Values estimated by a neural network for materials that may not exist (not calculations).

ML-r2SCAN+SOC run on C10H10Cl2N2O (P-1) finished: valence spin splitting = 0.0 meV
ML-r2SCAN+SOC run on Nb2Co2InSb (I-42d) finished: valence spin splitting = 0.0 meV
ML-r2SCAN+SOC run on Cs2LiYW3O16 (P-1) finished: valence spin splitting = 0.0 meV
ML-r2SCAN+SOC run on NaBa2TaO5 (Immm) finished: valence spin splitting = 0.0 meV
ML-r2SCAN+SOC run on Sr3La2(CO3)5F2 (Pm) finished: valence spin splitting = 0.1 meV
ML-r2SCAN+SOC run on Rb3AtBr2 (P-3m1) finished: valence spin splitting = 0.0 meV
ML-r2SCAN+SOC run on K2BeS2 (P2_1/c) finished: valence spin splitting = 0.0 meV
ML-r2SCAN+SOC run on Bi2Ru2O7(TeO3)2 (P-1) finished: valence spin splitting = 0.0 meV
ML-r2SCAN+SOC run on B9H7ClO4 (P-1) finished: valence spin splitting = 0.0 meV
ML-r2SCAN+SOC run on PuP2IrWO12 (Pbcn) finished: valence spin splitting = 0.0 meV
ML-r2SCAN+SOC run on Ca6Sn2SbF (P-4) finished: valence spin splitting = 0.1 meV
ML-r2SCAN+SOC run on zirconium(IV) nitride (Zr3N4) (R-3m) finished: valence spin splitting = 0.0 meV
ML-r2SCAN+SOC run on Bi5H5I6Br4 (C2/m) finished: valence spin splitting = 0.0 meV
ML-r2SCAN+SOC run on FrSrRhH6 (F-43m) finished: valence spin splitting = 7.3 meV
ML-r2SCAN+SOC run on Y2Cr3Cu3Bi3S12 (P-1) finished: valence spin splitting = 0.0 meV
ML-r2SCAN+SOC run on C10H6O2N2F6 (P-1) finished: valence spin splitting = 0.0 meV
ML-r2SCAN+SOC run on sodium dichromate (Na2Cr2O7) (C2/m) finished: valence spin splitting = 0.0 meV
ML-r2SCAN+SOC run on BaTa8O21 (P-1) finished: valence spin splitting = 0.0 meV
ML-r2SCAN+SOC run on SrGeSe2 (Cmmm) finished: valence spin splitting = 0.0 meV
ML-r2SCAN+SOC run on ScMoN3 (R3c) finished: valence spin splitting = 13.0 meV
ML-r2SCAN+SOC run on C15H11ClO3S (P-1) finished: valence spin splitting = 0.0 meV
ML-r2SCAN+SOC run on Cs2ZnPH (P2_1/m) finished: valence spin splitting = 0.0 meV
ML-r2SCAN+SOC run on CsRb6SnCl9 (I41/amd) finished: valence spin splitting = 0.0 meV
ML-r2SCAN+SOC run on Sr8P5Cl (I-4) finished: valence spin splitting = 0.0 meV
ML-r2SCAN+SOC run on Pb2CdC2O7 (P-42_1m) finished: valence spin splitting = 0.9 meV
ML-r2SCAN+SOC run on Sr2YGaS5 (Cmc2_1) finished: valence spin splitting = 0.0 meV
ML-r2SCAN+SOC run on AgYSCl2 (Cmcm) finished: valence spin splitting = 0.0 meV
ML-r2SCAN+SOC run on (H3O)2HfF6 (P1) finished: valence spin splitting = 3.0 meV
ML-r2SCAN+SOC run on NaTl2PaS4 (P2/m) finished: valence spin splitting = 0.0 meV
ML-r2SCAN+SOC run on Ba2TiSiP4 (Fddd) finished: valence spin splitting = 0.0 meV
ML-r2SCAN+SOC run on RbGe2Cl5 (I4/mcm) finished: valence spin splitting = 0.0 meV
ML-r2SCAN+SOC run on Ca2La2O5 (P-1) finished: valence spin splitting = 0.0 meV